Estimates, from a fitted model

Columns: ML-estimated energy gap [eV]; ML-estimated formation enthalpy [eV per atom]; ML-estimated bulk modulus K [gigapascals]; ML-estimated thermal conductivity k [W/(m K)]
Er0.25Fe0.75PO4: 2.69 -2.47 93 4.18
MnGe4As4 (P1, #1): 0.76 -0.10 52 2.37
Rb0.9Li0.1NbSe2O7: 3.94 -1.76 29.0 1.29
K2ReH8.91O0.09: 5.65 -0.25 16.2 1.87
Er(CuS)3: 1.65 -1.02 80 1.25
Y3InCoS7: 1.43 -1.70 66 1.38
LaWS4Cl: 2.09 -1.40 36.5 1.10
HgNb2S4Se2: 0.88 -0.82 47.0 1.69
Cs2ZnGe3O8: 5.00 -2.02 47.7 1.81
Ta3Bi6.65In0.35O18: 3.16 -1.97 81 1.12
Cu2TmNbO6: 2.32 -2.36 113 2.27
Sr3LaInO6: 4.28 -2.99 102 1.40
InI0.95Cl0.05: 1.97 -0.50 17.5 0.451
Pbam Er2B2Br2O5: 5.78 -3.05 62 2.57
Ga0.9Cr0.1N: 2.96 -0.70 196 22.2
Y2SiSe5: 1.88 -1.54 56 1.22